Estimated by a model fitted to DFT

P42/nmc ZrO2(001) on Pnma LaAsTe(001); ML-r2SCAN+rVV10; work per unit area to separate the interface into two free surfaces: 0.9 J/m^2
V (110) in contact with ZrSiO4 (101); ML-r2SCAN+rVV10 (remark: this method failed a lab check: a work of adhesion's change between two substrates); reversible work per unit area to separate the interface into two free surfaces: 2 J/m^2
film of rhombohedral Ni3C (11-23) on tetragonal Ca2ZnN2 (001); ML-r2SCAN+rVV10 (remark: this method failed a lab check: work of separation); work per unit area to separate the interface into two free surfaces: 2.3 J/m^2
film of cubic YB6 (110) on L12 ThRh3 (110); ML-r2SCAN+rVV10; work per unit area to separate the interface into two free surfaces: 5.4 J/m^2